Values estimated by a neural network for materials that may not exist (not first-principles results).

compound; symmetry; theory; largest shear d [pC/N]
RaW₂TeO₉; P2₁; ML-r²SCAN; 20.1